These calculated values have been blurred a little, so none is exact

Calculations on the Pd interstitial carrying total charge 0 in polar orthorhombic HfO2 with approximate r2SCAN yield a rate-limiting migration barrier (along [0 0 1]) of 1.19 eV.
With approximate r2SCAN, we obtain for mobile interstitial Cl in charge state -1 in cuprite Cu2O (remark: The lowest form's or the saddle's largest moves, in the smaller cell and then in HSE06, add up to over 0.8 Å, so HSE06's value is less sure) a hopping barrier for long-range diffusion (in all three dimensions) of 0.14 eV.